## a-GaAsSe (atomic ratio Ga:As:Se = 29:24:47)
ML-r²SCAN with HSE06's shift results
remark: a learned potential made the glass; this method failed a lab check
estimated Tauc band gap: 1.49 eV

## amorphous Si79In14Fe7 oxynitride with 20% N
ML-r²SCAN with HSE06's shift results
remark: a learned potential made the glass; this method failed a lab check
estimated Tauc band gap: 4.36 eV